Ra4Mo3W9O40 (space group P63/mmc), (11-20) surface, from the bulk band edges
functional: ML-r²SCAN
ionization potential: 7.6 eV

BeLaBaO3F (space group P-6m2), (0001)-oriented surface, from the bulk band edges
functional: ML-r²SCAN
ionization potential: 4.3 eV

RbKNaTlF6 (space group P21/c), (001) surface, from the bulk band edges
functional: ML-r²SCAN
ionization potential: 7.2 eV

GdAgSe2 (gadolinium silver selenide) (space group P21/c), (001)-oriented surface, from the bulk band edges
functional: ML-HSE
ionization potential: 5.7 eV